At the ML-r²SCAN with HSE06 band edges level, F on S's site in CaZrS3 (Pnma) (in the growth that favours it most) (remark: further charges may be stable) shows a ΔH_f (E_F = E_VBM + E_g/2) of 0.18 eV.
At the ML-HSE06 level, the (001) face of Pa2EuBa3O9 (#5) (from the bulk band edges) shows an E_vac − E_VBM of 2.37 eV.
According to ML-r2SCAN, Ba3NiScZrO7 (P4/nmm) has a bulk modulus K of 118 GPa.
At the ML-r2SCAN level, Rh3Ga on amorphous SiO2 (remark: a learned potential made the glass) shows an unrelaxed work of adhesion of 0.44 J m-2.